Provenance: each value below was estimated by a machine-learned model emulating the named method, and none was calculated or measured. Some random noise has been added.

With surrogate HSE06, the defect binding energy (pair and separate parts all uncharged, positive means bound) for interstitial Cu as a nearest neighbour of substitutional S on the Si site in Si (Fd-3m) is 0.37 eV.
Question: For a single B interstitial sitting between the CoSi2 (fluorite type) film and the Si(110) surface (remark: an idealized interface), what is the best-site segregation energy in surrogate r2SCAN? Answer: about -2.2 eV.
We consider the nearest-neighbour configuration of the Ni_i defect and the Fe_i defect in silicon (remark: all defects neutral), for which the surrogate HSE06 pairwise binding energy is 1.0 eV.
For the relaxed work of separation (impurity left on the energetically preferred surface) for an interface holding 8.2 atoms/nm² of F between Ag(111) and baddeleyite-type HfO2(111) (remark: this method failed a lab check: a work of adhesion's change between two substrates), the surrogate r2SCAN+rVV10 value is 1.6 J/m².
The interface segregation energy (lowest-energy interface site minus semiconductor bulk site) for substitutional In at the boundary between Si(111) and a film of V3B2 (remark: an idealized interface), according to surrogate r2SCAN, is -1.4 eV.
In the surrogate HSE06 description of a dopant-vacancy complex of composition MgV in germanium with the Cr_i defect attached, the sequential binding energy (energy with which the preformed neutral cluster holds one further neutral interstitial) is 2.4 eV.
